compound & theory & remark & work of separation [J/m²] \\
\hline
R32 Ni3Se2(01-12) on Cmcm Sr2Ta2O7(010) & ML-r2SCAN+rVV10 & this method failed a lab check & 0.50 \\
R-3m KHoS2(0001) on P-3m1 La2O3(0001) & ML-r2SCAN+rVV10 & this method failed a lab check & 0.26 \\
TiSe(10-10)/trigonal SiO2(10-10) stack & ML-r2SCAN+rVV10 & this method failed a lab check & 2.00 \\
NaMgF3(010)/AlGaN2(100) [wurtzite (11-20)] stack & ML-r2SCAN+rVV10 & this method failed a lab check & 2.30 \\
ZnAl2Se4(001)/Ag2SiO3(010) stack & ML-r2SCAN+rVV10 & this method failed a lab check & 1.45 \\
hexagonal NbN(10-12)/In2O3(110) stack & ML-r2SCAN+rVV10 & this method failed a lab check & 3.73 \\
LuPd(110)/SiO2(100) (P4_12_12) stack & ML-r2SCAN+rVV10 & this method failed a lab check & 3.16 \\
AlAs(110)/InSiTe3(0001) stack & ML-r2SCAN+rVV10 & this method failed a lab check & 0.24 \\
Pnma BaCu2S2(100) on Fm-3m K2O(110) & ML-r2SCAN+rVV10 & this method failed a lab check & 1.42 \\
hexagonal GaN(10-10)/MgGeP2(001) stack & ML-r2SCAN+rVV10 & this method failed a lab check & 1.88 \\
AlF3(01-12)/hexagonal MoTe2(0001) stack & ML-r2SCAN+rVV10 & this method failed a lab check & 0.20 \\
R-3c Zr3O(0001) on P3121 GeO2(10-11) & ML-r2SCAN+rVV10 & this method failed a lab check & 4.15 \\
Sn(100)/AlInN2(100) [wurtzite (11-20)] stack & ML-r2SCAN+rVV10 & this method failed a lab check & 1.48 \\
RbO(011)/SnO2(110) stack & ML-r2SCAN+rVV10 & this method failed a lab check & 0.74 \\
KrF2(101)/InP(110) stack & ML-r2SCAN+rVV10 & this method failed a lab check & 2.81 \\
P-6m2 TaN(10-10) on Fm-3m TaN(100), fit 2 & ML-r2SCAN+rVV10 & this method failed a lab check & 2.95 \\
Ta2AlC(0001)/ZnSnP2(110) stack & ML-r2SCAN+rVV10 & this method failed a lab check & 3.29 \\
Fe(100)/TiTc(100) stack & ML-r2SCAN+rVV10 & this method failed a lab check & 5.85 \\
P2O5(100)/monoclinic Ga2O3(100) stack & ML-r2SCAN+rVV10 & this method failed a lab check & 0.18 \\
Ti3InN(111)/Cu3NbS4(110) stack & ML-r2SCAN+rVV10 & this method failed a lab check & 2.41 \\
P212121 As2O5(100) on R32 Ni3Se2(01-12) & ML-r2SCAN+rVV10 & this method failed a lab check & 0.88 \\
Cr(100)/CdO(100) stack & ML-r2SCAN+rVV10 & this method failed a lab check & 2.36 \\
LaPt2(110)/monoclinic BiVO4(010) stack & ML-r2SCAN+rVV10 & this method failed a lab check & 1.96 \\
BaMg2P2(0001)/CoAl2O4(110) stack, lattice match 2 & ML-r2SCAN+rVV10 & this method failed a lab check & 1.24 \\